The following values are all machine-learning estimates of the named functional's results, rather than calculations or measurements. Some random noise has been added.

Checked the surrogate r2SCAN interfacial segregation energy (energy at the preferred interface site, taking the semiconductor interior as zero) for an extra Ta atom between lattice sites located at the Si(110)/Lu boundary (remark: an idealized interface) and got -3.18 eV.
Estimated segregation energy (dopant energy at the best interface site minus that inside the semiconductor) for one S atom in place of a host Si atom sitting between the Mo3Ga film and the Si(001) surface (remark: an idealized interface) (surrogate r2SCAN): about -2.9 eV.
The surrogate r2SCAN result for the best-site segregation energy of a single Au interstitial at the boundary between Si(001) and a film of NbIr (remark: an idealized interface) is about -2.20 eV.
The surrogate r2SCAN bulk-to-interface transfer energy (dopant energy at the best interface site minus that in the semiconductor) for Pd at an interstitial site in the interfacial region of amorphous Ba0.8La0.2O1.1/Si(001) (remark: an idealized interface; a learned potential made the glass) is -0.8 eV.
With exchange and correlation described by surrogate r2SCAN, the segregation energy per atom (most stable interface position minus a position inside the semiconductor) for Al at an interstitial site placed at the Pt2Sn3-on-Si(001) interface (remark: an idealized interface) is about -2.4 eV.
If you need the bulk-to-interface segregation energy for one Cu atom in an interstitial position at the interface of ReSi on SiGe(001) (remark: an idealized interface), surrogate r2SCAN gives -1.59 eV.
The surrogate r2SCAN functional places the solute segregation energy (energy with the dopant at its preferred interface site less that with it in the semiconductor) for the H interstitial at the interface between Hf and Si(110) (remark: an idealized interface) at -2.1 eV.
Evaluating the dopant segregation energy (positive if the dopant prefers the semiconductor interior to every interface site) for substitutional As on the Si site sitting between the Sc2Pt film and the Si(001) surface (remark: an idealized interface) with surrogate r2SCAN gives -0.7 eV.
Surrogate r2SCAN bulk-to-interface segregation energy for one Se atom in place of a host Si atom at the interface of Si(001) with an overlayer of NbB (relaxed from COD 1511254) (remark: an idealized interface): -1.3 eV.
We report the surrogate r2SCAN best-site segregation energy for one Be atom in place of a host Si atom located at the Si(111)/Nb3Ir boundary (remark: an idealized interface) as about -2.0 eV.
The segregation energy (minimum dopant energy over interface sites minus its energy within the semiconductor) that surrogate r2SCAN assigns to the amorphous Tm0.7Al0.3O0.91N0.39/SiGe3(001) heterointerface hosting an interstitial F atom (remark: an idealized interface; a learned potential made the glass) is -2.0 eV.
The table lists the surrogate r2SCAN segregation energy (minimum dopant energy over interface sites minus its energy within the semiconductor) for the NbGe2/Si(111) heterointerface hosting the F_i defect (remark: an idealized interface) as about -1.7 eV.
Surrogate r2SCAN | an extra Hf atom between lattice sites at the buried interface of amorphous Sc0.9Al0.1O1.5-covered Si(001) (remark: an idealized interface; a learned potential made the glass) | bulk-to-interface transfer energy (dopant energy at the best interface site minus that in the semiconductor) | -4.68 eV
In this work, the bulk-to-interface transfer energy (dopant energy at the best interface site minus that in the semiconductor) for substitutional B at the junction of Zr5Ge3 (Mn5Si3 type) and SiGe(110) (remark: an idealized interface) at the surrogate r2SCAN level is about -0.95 eV.
